Hf₁₃.₂Ta₇.₆Zr₆.₆Al₅.₆O₆₇ glass by ML-r2SCAN+rVV10 (remark: a learned potential made the glass) → formation energy -3.46 eV/atom
Ba₂Ti₃O₈ (C2/m, #12) by ML-r2SCAN+U (remark: without LO-TO splitting) → top optical phonon 686 cm⁻¹
amorphous Hf₀.₉Zr₀.₁O₁.₇₁N₀.₁₉ in contact with single-layer MoS₂ by ML-r2SCAN with hybrid band edges (remark: a learned potential made the glass; this method failed a lab check) → electron barrier 2.14 eV
film of Pb(111) on rutile-type MgF₂(110) by ML-r2SCAN+rVV10 (remark: this method failed a lab check) → work of separation 0.34 J/m²
AuRhF₆ (I4₁/a, #88) by ML-r2SCAN+rVV10 → mean electron mass 3.5 electron masses
Y₆Ag₅Sb (Immm, #71), (112) surface by ML-r2SCAN+rVV10 → surface energy 1.19 J/m²
Pb₆HfS₈ (Fm3̄m, #225) by ML-r2SCAN meta-GGA → mean electron mass 0.28 electron masses
Ti3AlN (Pm-3m), neutral Ti vacancy, Ti-rich by ML-r2SCAN meta-GGA → defect formation energy 1.52 eV
LiMg₂InTe₄ (Pmn2₁, #31) by ML-r2SCAN+rVV10 → mean electron mass 0.36 electron masses
K8La2Hf3Se3S10 (Pm) by ML-r2SCAN+rVV10 (remark: without LO-TO splitting) → top optical phonon 349 cm⁻¹
Rh₅SiSb (P4/mmm, #123), (112) surface by ML-RPBE → adsorption energy of OH by RPBE 0.12 eV
Al4Ga3P9H18O42 (P4/mnc) by ML-r2SCAN meta-GGA → mean lattice thermal conductivity with one isotope of each element at 300 K by the Boltzmann equation in r2SCAN 2.89 W/(m K)
gadolinium chromite (GdCrO₃) (Cmcm, #63) by ML-r2SCAN meta-GGA → bulk modulus 192 GPa
crystalline W₃Zr–amorphous HfO₂ interface by ML-r2SCAN meta-GGA (remark: a learned potential made the glass; this method failed a lab check) → effective work function 3.72 eV
Sm₃Mg₄In₄ (Immm, #71), (001) surface by ML-r2SCAN meta-GGA → surface energy 1.03 J/m²
Hf₂Ge(211)/RbYS₂(0001) interface by ML-r2SCAN+rVV10 with HSE06 band edges (remark: this method failed a lab check) → electron barrier 2.98 eV